crystal, space group, functional, permittivity at 633 nm (ε1)
Nb3Ir, P4/mmm, ML-r2SCAN meta-GGA, -10